Learned estimates of DFT results for known or invented materials

Calculations on silver sulfate (001) [Fddd]/rubidium iodide (100) [Fm-3m] with ML-r²SCAN+rVV10 (remark: this method failed a lab check) yield a work of separation of 0.48 J/m².
Calculations on Fm-3m LiCl(100) on P-31m PbSb2O6(10-12) with ML-r²SCAN+rVV10 (remark: this method failed a lab check) yield a work of separation of 0.53 J/m².
Calculations on tantalum phosphide (001) [I41md]/cobalt disilicide (111) [Fm-3m] with ML-r²SCAN+rVV10 (remark: this method failed a lab check) yield a work of separation of 4.38 J/m².
With ML-r²SCAN+rVV10, we obtain for potassium bromide (100) [Fm-3m]/zinc telluride (100) [F-43m] (remark: this method failed a lab check) a work of separation of 0.32 J/m².